Learned estimates of DFT results for real and hypothetical materials (not calculations)

Task: estimate the ML-HSE result for F substituting for Se (F_Se) in ScBiO2Se in P2_1/m (remark: further charges may be stable).
Answer: (+1/0) CTL above the VBM 2.08 eV

Q: What does ML-r²SCAN+rVV10 with HSE06 band edges give for Pu on Hg's site in HgZnTe2 in P-4m2 (remark: further charges may be stable)?
A: The (+1/0) CTL above the VBM is 0.42 eV.

Task: estimate the ML-HSE result for antisite Sc on the N sublattice (Sc_N) in ScBa3N3 in Pnma (remark: further charges may be stable).
Answer: (+1/0) CTL above the VBM 1.50 eV

Q: What does ML-HSE give for antisite Hg on the O sublattice (Hg_O) in Be3HgO4 in R3m (remark: further charges may be stable)?
A: The (+1/0) CTL above the VBM is 1.94 eV.